Values estimated by a neural network for known or invented materials (not simulated directly)

* Sr4ZnO5 (No. 194): ML-r²SCAN conduction-band effective mass 0.44 m_0
* MoNBr3 (No. 2): ML-r²SCAN+rVV10 conduction-band effective mass 7.1 m_0
* orthorhombic AgInSe2: ML-r²SCAN conduction-band effective mass 0.082 m_0
* CaMg14VO16 (Pmmm): ML-r²SCAN+U conduction-band effective mass 0.36 m_0
* K2ZrGa2Se6 (No. 12): ML-r²SCAN+rVV10 conduction-band effective mass 0.66 m_0
* Fr2TaSCl5 (I4mm): ML-r²SCAN+rVV10 conduction-band effective mass 2.12 m_0
* Sr3MgNb2O9 (No. 164): ML-r²SCAN conduction-band effective mass 0.92 m_0
* AlCe2TaO6 (No. 87): ML-r²SCAN conduction-band effective mass 2.66 m_0
* Ba2(SO4)2·H2O (No. 144), carriers: electrons: ML-HSE06 with spin-orbit coupling where it matters, over all directions conduction-band effective mass 0.53 m_0
* Rb4Li2LaYF12 (No. 3): ML-r²SCAN conduction-band effective mass 1.10 m_0
* Sn4MgO8 (No. 2): ML-r²SCAN conduction-band effective mass 0.56 m_0
* LiCoF6 (R-3m): ML-r²SCAN+U conduction-band effective mass 10.9 m_0
* K2AgI5 (No. 107): ML-r²SCAN+U+rVV10 conduction-band effective mass 0.43 m_0
* RbV3O8 (No. 11): ML-r²SCAN conduction-band effective mass 2.9 m_0
* InSbS6O22 (No. 12): ML-r²SCAN conduction-band effective mass 2.9 m_0
* Sr2LaY2Mn4GaO12 (Ima2): ML-r²SCAN+U conduction-band effective mass 0.53 m_0
* CrTe3AsP6 (No. 147): ML-r²SCAN+rVV10 conduction-band effective mass 0.84 m_0
* Na2LaPuTe4 (No. 10): ML-r²SCAN conduction-band effective mass 14.5 m_0
* C2H8IClN4S2 (C2/c): ML-r²SCAN+rVV10 conduction-band effective mass 3.6 m_0
* Nd4Te3Se3O24 (No. 139): ML-r²SCAN conduction-band effective mass 0.70 m_0
* La5Ti4O15 (No. 14): ML-r²SCAN+U conduction-band effective mass 4.1 m_0
* K2MgZnF6 (P4/mmm): ML-r²SCAN+rVV10 conduction-band effective mass 0.56 m_0
* MnGa2CrF6 (No. 15): ML-r²SCAN conduction-band effective mass 1.08 m_0
* C18H16Pr2F8N4 (No. 2): ML-r²SCAN+rVV10 conduction-band effective mass 6.9 m_0
* CdK2F12 (No. 15): ML-r²SCAN conduction-band effective mass 8.6 m_0
* K35CuS2Br7Cl29 (C2): ML-r²SCAN+rVV10 conduction-band effective mass 4.1 m_0
* RbK3(SO4)2 (P-3m1): ML-r²SCAN conduction-band effective mass 0.52 m_0
* NaMgI2Cl (No. 1): ML-r²SCAN+rVV10 conduction-band effective mass 0.37 m_0
* CrPtMoO6 (No. 102): ML-r²SCAN+U conduction-band effective mass 1.45 m_0
* C8H16N2O6Zn (No. 14): ML-r²SCAN+rVV10 conduction-band effective mass 7.9 m_0
* AgInMo2O8 (No. 164): ML-r²SCAN conduction-band effective mass 3.7 m_0
* V2O(PO4)2 (Pnma): ML-r²SCAN+U conduction-band effective mass 8.1 m_0